{"formula": "PbScPd2Ga2", "sg": "P-3m1", "xc": "ML-r²SCAN", "imaginary part of the relative permittivity at 633 nm": 16.8}
{"formula": "GaSnPd", "sg": "P4/nmm", "xc": "ML-r²SCAN", "imaginary part of the relative permittivity at 633 nm": 24.1}